Output of a DFT surrogate for real and hypothetical materials (not calculations).

When a neutral yttrium monovacancy in orthorhombic CrY2O5 (space group Pnma, orthorhombic) (in the yttrium-rich limit) is calculated with ML-r2SCAN+U, the formation energy is 11.52 eV.
We ran ML-r²SCAN on a neutral nitrogen monovacancy in orthorhombic GaTiPa3N6 (space group Pnma, orthorhombic) (in the nitrogen-rich limit) and found that its formation energy is 2.94 eV.
We ran ML-r²SCAN on a neutral oxygen monovacancy in orthorhombic InLi3O6 (space group I2_12_12_1, orthorhombic) (in the oxygen-rich limit) and found that its formation energy is 0.05 eV.
We ran ML-r2SCAN+rVV10 on a neutral sulfur monovacancy in monoclinic Pd2HgGa2Mn2S8 (space group C2/c, monoclinic) (in the sulfur-rich limit) and found that its formation energy is 1.83 eV.
We ran ML-r²SCAN on a neutral platinum monovacancy in tetragonal Pt2PmB2C (space group I4/mmm, tetragonal) (in the platinum-rich limit) and found that its formation energy is 1.74 eV.
When a neutral Cr vacancy in CrAl4 (space group Immm) (Cr-rich) is calculated with ML-r²SCAN, the formation energy is 1.85 eV.
We ran ML-r²SCAN on a neutral platinum monovacancy in monoclinic PtPd2Ge4 (space group C2/m, monoclinic) (in the platinum-rich limit) and found that its formation energy is 2.18 eV.
We ran ML-r²SCAN on a neutral platinum monovacancy in tetragonal Pt5MnTa4 (space group P4/mmm, tetragonal) (in the platinum-rich limit) and found that its formation energy is 3.09 eV.
We ran ML-r²SCAN on a neutral oxygen monovacancy in monoclinic Co2Ge3O8 (space group C2/m, monoclinic) (in the oxygen-rich limit) and found that its formation energy is 4.59 eV.
We ran ML-r²SCAN on a neutral nitrogen monovacancy in rock-salt BN (in the nitrogen-rich limit) and found that its formation energy is 5.38 eV.
We ran ML-r²SCAN on a neutral thulium monovacancy in orthorhombic Cu3Tm2NaSe5 (space group Cmcm, orthorhombic) (in the thulium-rich limit) and found that its formation energy is 6.15 eV.
When a neutral As vacancy in LaZnAsO (space group P4/nmm) (As-rich) is calculated with ML-r²SCAN, the formation energy is 2.81 eV.
We ran ML-r²SCAN on a neutral As vacancy in Ba3Rh4As4 (space group Pmmm) (As-rich) and found that its formation energy is 2.91 eV.
When a neutral germanium monovacancy in trigonal Ge4Si4B9As8N9 (space group P3m1, trigonal) (in the germanium-rich limit) is calculated with ML-r²SCAN, the formation energy is 2.72 eV.
When a neutral selenium monovacancy in trigonal MoW2Te2Se4 (space group P3m1, trigonal) (in the selenium-rich limit) is calculated with ML-r2SCAN+rVV10, the formation energy is 3.26 eV.
When a neutral O vacancy in YRh12O20 (space group I23) (O-rich) is calculated with ML-r²SCAN, the formation energy is 2.78 eV.
We ran ML-r²SCAN on a neutral nitrogen monovacancy in monoclinic Ti3N4 (space group C2/m, monoclinic) (in the nitrogen-rich limit) and found that its formation energy is 1.39 eV.
We ran ML-r2SCAN+rVV10 on a neutral sulfur monovacancy in rhombohedral CdMgSeS (space group R3m, rhombohedral) (in the sulfur-rich limit) and found that its formation energy is 3.57 eV.
When a neutral indium monovacancy in monoclinic SnIn6Te10 (space group C2, monoclinic) (in the indium-rich limit) is calculated with ML-r2SCAN+rVV10, the formation energy is 1.90 eV.
We ran ML-r²SCAN on a neutral oxygen monovacancy in orthorhombic NbNi2BO6 (space group Pnma, orthorhombic) (in the oxygen-rich limit) and found that its formation energy is 5.47 eV.
We ran ML-r²SCAN on a neutral S vacancy in Bi2O2(SO4) (space group C2/c) (S-rich) and found that its formation energy is 8.36 eV.
We ran ML-r²SCAN on a neutral oxygen monovacancy in orthorhombic W3Al2Na2TeO16 (space group Cmm2, orthorhombic) (in the oxygen-rich limit) and found that its formation energy is 1.78 eV.
We ran ML-r²SCAN on a neutral sulfur monovacancy in hexagonal Sn3NaK2S6 (space group P6_3/mmc, hexagonal) (in the sulfur-rich limit) and found that its formation energy is 1.15 eV.
When a neutral oxygen monovacancy in hexagonal TaKO2 (space group P6_3/mmc, hexagonal) (in the oxygen-rich limit) is calculated with ML-r²SCAN, the formation energy is 6.24 eV.